Estimates for ideal, clean interfaces

P4/mmm MnPd(001) on P-3m1 CaMg2Sb2(0001) was studied in surrogate r2SCAN+rVV10 (remark: this method failed a lab check: work of separation), where its work of separation W_sep equals 1.71 J/m². TmAu(111)/TiSi₂(010) (Cmcm) was studied in surrogate r2SCAN+rVV10, where its work of separation W_sep equals 2.75 J/m². CdCl₂(0001)/AlF₃(11-20) was studied in surrogate r2SCAN+rVV10, where its work of separation W_sep equals 0.14 J/m². Pb(110)/BaNiF₆(11-20) was studied in surrogate r2SCAN+rVV10 (remark: this method failed a lab check: work of separation), where its work of separation W_sep equals 1.58 J/m². Within surrogate r2SCAN+rVV10, ThN(100)/Mo₃Te₄(10-11) is found to have a work of separation W_sep of 1.82 J/m². Within surrogate r2SCAN+rVV10, Fm-3m ZrO2(111) on Cmcm CaSO4(100) is found to have a work of separation W_sep of 0.85 J/m². C2/m MgMoO4(110) on C2/m HgCdO2(11-1) was studied in surrogate r2SCAN+rVV10, where its work of separation W_sep equals 0.71 J/m². Ti₃InN(100)/YCo₅(0001) was studied in surrogate r2SCAN+rVV10, where its work of separation W_sep equals 4.06 J/m². Y₂BiO₂(101)/HfGeTe₄(010) was studied in surrogate r2SCAN+rVV10 (remark: this method failed a lab check: work of separation), where its work of separation W_sep equals 0.8 J/m². Within surrogate r2SCAN+rVV10, Fm-3m LaMg3(111) on P63/mmc Os(0001) is found to have a work of separation W_sep of 3.51 J/m². Within surrogate r2SCAN+rVV10, Mg(0001)/Si(111) (remark: this method failed a lab check: work of separation) is found to have a work of separation W_sep of 2.06 J/m². Within surrogate r2SCAN+rVV10, NiGe(101)/ThCu₂P₂(0001) (remark: this method failed a lab check: work of separation) is found to have a work of separation W_sep of 1.87 J/m². ZnF₂(101)/Te₂SO₇(010) was studied in surrogate r2SCAN+rVV10, where its work of separation W_sep equals 0.27 J/m². monoclinic MoTe₂(001)/Ir₄Si₅(100) was studied in surrogate r2SCAN+rVV10, where its work of separation W_sep equals 1.23 J/m². Within surrogate r2SCAN+rVV10, Cmcm Pd3Te2(010) on Fd-3m ZnAl2O4(100) (remark: this method failed a lab check: work of separation) is found to have a work of separation W_sep of 1.05 J/m². Ag(111)/YCo₅(10-10) was studied in surrogate r2SCAN+rVV10, where its work of separation W_sep equals 2.63 J/m². Fm-3m Mg2Si(111) on Fddd Sc2Se3(001) was studied in surrogate r2SCAN+rVV10, where its work of separation W_sep equals 0.65 J/m². CaWO₄(001)/HfS₃(001) was studied in surrogate r2SCAN+rVV10, where its work of separation W_sep equals 0.26 J/m². Within surrogate r2SCAN+rVV10, Bi(01-12)/CrO₂(100) is found to have a work of separation W_sep of 0.77 J/m². V₂AlC(0001)/Pt₃Si(10-1) was studied in surrogate r2SCAN+rVV10, where its work of separation W_sep equals 4.71 J/m². Cmcm CaTi2O4(010) on I4/mmm NbGa3(112) was studied in surrogate r2SCAN+rVV10, where its work of separation W_sep equals 2.04 J/m². Within surrogate r2SCAN+rVV10, Pt₂Si(112)/RuAl(111) is found to have a work of separation W_sep of 4.08 J/m². Nb₃S₄(10-10)/WN(10-12) was studied in surrogate r2SCAN+rVV10, where its work of separation W_sep equals 2.39 J/m². Pnnm RuSb2(110) on Fm-3m NaBr(100) was studied in surrogate r2SCAN+rVV10, where its work of separation W_sep equals 0.25 J/m².